# Predictions of a model fitted to DFT for materials that may not exist (not simulated directly)

* amorphous Fe80Co9Ta7Nb4: ML-r²SCAN (remark: a learned potential made the glass; the modulus is about 15% above a fully relaxed glass's) Young's modulus of elasticity 150 GPa
* Ca3Tl4CoC9N3 in Pnma: ML-r2SCAN+U formation energy from the elements -0.2 eV/atom